* cubic ScSb (100)/orthorhombic Co2Si (101): ML-r²SCAN+rVV10 (remark: this method failed a lab check) work of separation 2.5 J/m²
* cubic TmMg (100)/InSe (0001) [P-6m2]: ML-r²SCAN+rVV10 (remark: this method failed a lab check) work of separation 2.8 J/m²
* antifluorite Mg2Si (111)/cubic SrTiO3 (100): ML-r²SCAN+rVV10 (remark: this method failed a lab check) work of separation 1.4 J/m²
* Pm-3m LaB6(111) on P63mc CdSe(11-20): ML-r²SCAN+rVV10 (remark: this method failed a lab check) work of separation 0.6 J/m²